Within ML-DFT-r2SCAN, IrPd2In2 in Ibam, #72 (remark: without LO-TO splitting) is found to have a highest-frequency Γ mode without LO–TO splitting of 210 cm⁻¹.

Within ML-r2SCAN+rVV10, Ga5P3Te2S in Pmm2, #25 is found to have a modulus of elasticity in shear of 37 GPa.